Estimated by a model fitted to DFT

* monoclinic HfO2, complex of boron in place of one hafnium atom and strontium in place of one hafnium atom: surrogate HSE06 binding energy (positive if they attract) (B_Hf(0) + Sr_Hf(0) → B_Hf–Sr_Hf(0)) 2 eV